Output of a DFT surrogate for possibly hypothetical materials (not simulated directly).

[ML-r²SCAN+rVV10 shifted to the HSE06 gap] KYHgSe₃ (space group Cmcm, No. 63): lowest photon energy with direct absorption coefficient α_dir ≥ 10 μm⁻¹ = 3.12 eV
[ML-r²SCAN shifted to the HSE06 gap] La₄Sn₃O₁₂ (space group P1, No. 1): lowest photon energy with direct absorption coefficient α_dir ≥ 10 μm⁻¹ = 5.23 eV
[ML-r²SCAN+U shifted to the HSE06 gap] Ce₂YPbW₅O₂₀ (space group P-1, No. 2): lowest photon energy with direct absorption coefficient α_dir ≥ 10 μm⁻¹ = 3.80 eV
[ML-r²SCAN+U shifted to the HSE06 gap] Sr₂NpCoF₁₁ (space group I-42m, No. 121): lowest photon energy with direct absorption coefficient α_dir ≥ 10 μm⁻¹ = 5.68 eV